The reference value for the ML-estimated energy gap of CsYTe₂ (cesium yttrium telluride) (space group R3̄m, no. 166) is 2.3 eV.
Inset: Rb₆SnSe₂Cl₁₈; ML-estimated melting point T_m = 780 K.
props['CuCr1.08Sn0.92S4 (Fd-3m)']['ML-estimated total thermal conductivity'] = '0.0118 W/(cm K)'